## Mg-Hf-Ni compound MgHf3Ni8 (R3m, No. 160), (10-14) surface
ML-r²SCAN results
work function: 4.0 eV

## Sc2HfC2 (scandium hafnium carbide) (R-3m, No. 166)
ML-r²SCAN, quasi-harmonic to first order results
mean linear thermal expansion at 300 K by r2SCAN: 6 10⁻⁶/K

## Li4P2S6 (P-3m1, No. 164), nitrogen incorporated on the sulfur sublattice (N_S)
ML-HSE results
remark: further charges may be stable
transition level above valence band (0/-1): 0.6 eV

## HfMo2/InGaAs2 (001)
ML-r²SCAN results
interface energy: 0.3 J/m²

## TiAl2/CdZnTe2 (001)
ML-r²SCAN with HSE06 band edges results
remark: this method failed a lab check
electron barrier: 0.7 eV

## Y8NbTe3Se4S (Cm, No. 8)
ML-r²SCAN+rVV10 results
plasma frequency: 2.0 eV

## Li2ScPaSb2Rh4 (P2/m)
ML-r²SCAN+rVV10 results
bulk modulus: 131 GPa

## Ti3Au on Ge(110)
ML-r²SCAN with HSE06 band edges results
remark: this method failed a lab check
electron barrier: 0.5 eV

## Ag2BaGeS4 (110) covered by TiSi (001)
ML-r²SCAN+rVV10 with HSE06 band edges results
remark: this method failed a lab check
electron barrier: 0.7 eV

## C12H19BiSr2O4S (Pc, No. 7)
ML-r²SCAN+rVV10 results
bulk modulus: 19 GPa

## LaGa2Si2 (lanthanum gallium silicide) (I4/mmm, No. 139), (112) surface
ML-r²SCAN results
work function: 4.0 eV

## SMn6Si6 (P6/mmm, No. 191)
ML-r²SCAN results
estimated band gap: 0.0 eV

## ZnCdSe (Zn fraction 0.0625)/In0.6875Al0.3125As0.75Sb0.25 heterojunction, coherently strained to (001)-oriented InAs
ML-HSE06 with spin–orbit coupling results
remark: this method failed a lab check
hole barrier from the first layer into the second: -0.9 eV

## amorphous Ta45Si32La23 oxide
ML-r²SCAN results
remark: a learned potential made the glass
formation energy: -3.1 eV/atom

## Mg2Ge5N8 (P21/m)
ML-r²SCAN results
bulk modulus: 141 GPa

## CaSnF6 (calcium tin fluoride) (R-3, No. 148)
ML-r²SCAN results
mean electron effective mass: 0.7 m_e

## 1L-arsenene contacted by Au (110)
ML-r²SCAN+rVV10 with HSE06 band edges results
remark: this method failed a lab check
electron barrier: 0.6 eV

## Nd2FeCuSb2O8 (P6322)
ML-r²SCAN results
mean electron effective mass: 1.9 m_e

## Ni2FePdO6 (nickel iron palladium oxide) (F222, No. 22), at 300 kelvin
ML-r²SCAN+U results
isotopically pure lattice thermal conductivity: 15 W/(m K)

## AgCu2AsTe4 (I-42m, No. 121), neutral copper vacancy (V_Cu), Cu-rich limit
ML-r²SCAN results
formation energy: 0.2 eV

## FePt on Si(111)
ML-r²SCAN with HSE06 band edges results
remark: this method failed a lab check
electron barrier: 0.6 eV

## La2Yb3Y2H15 (lanthanum ytterbium yttrium hydride) (P2_1, No. 4)
ML-r²SCAN results
estimated band gap: 0.1 eV

## La-Pd-Au compound La3Pd8Au (R3m, No. 160)
ML-r²SCAN results
formation energy: -0.8 eV/atom

## ZnCO3 (R-3c, No. 167), sulfur incorporated on the oxygen sublattice (S_O)
ML-HSE results
remark: further charges may be stable
transition level above valence band (+1/0): 1.1 eV